Approximate values from a learned model for possibly hypothetical materials:

Within ML-r²SCAN, the (1 0 -1) face of copper ruthenium oxide (Cu2RuO5) [#4] is found to have a surface energy of 0.61 J/m².